These calculated values have been blurred a little, so none is exact

We ran approximate HSE06 on Se on Si's site next to Zn on Si's site in silicon and found that its complex binding energy, Se_Si(+1) + Zn_Si(-1) → Se_Si–Zn_Si(0) is 2.34 eV.

When the C_Ga-Mg_Ga complex in wurtzite GaN is calculated with approximate HSE06, the ε(+1/0) − E_V is 1.64 eV.